| crystal | symmetry | functional | E_onset (direct absorption, α = 1/μm) [eV] |
|---|---|---|---|
| RbIn6HSO14 | P2_12_12_1 | ML-r²SCAN shifted to the HSE06 gap | 4.04 |
| C8H8Si2Br2 | C2/m | ML-r²SCAN+rVV10 shifted to the HSE06 gap | 3.99 |
| YWO4Cl | P-1 | ML-r²SCAN shifted to the HSE06 gap | 5.37 |
| C4H10HgI4F6N2 | C2/c | ML-r²SCAN+rVV10 shifted to the HSE06 gap | 3.10 |
| Ti4(CrO4)3 | Cc | ML-r²SCAN+U shifted to the HSE06 gap | 2.30 |
| GeGa4O7 | C2/c | ML-r²SCAN shifted to the HSE06 gap | 4.07 |
| aluminum molybdenum telluride AlMo4Te8 | F-43m | ML-r²SCAN shifted to the HSE06 gap | 0.92 |
| barium strontium calcium oxide Ba3Sr2CaO6 | C2/m | ML-r²SCAN shifted to the HSE06 gap | 4.05 |
| zinc copper oxide ZnCu2O6 | C2/m | ML-r²SCAN+U shifted to the HSE06 gap | 2.21 |
| NaMgMn3AgO8 | P1 | ML-r²SCAN+U shifted to the HSE06 gap | 2.55 |
| cesium gallium antimonide CsGaSb4 | Pnma | ML-r²SCAN+rVV10 shifted to the HSE06 gap | 0.93 |
| NaBaB9O15 | R3c | ML-r²SCAN shifted to the HSE06 gap | 7.94 |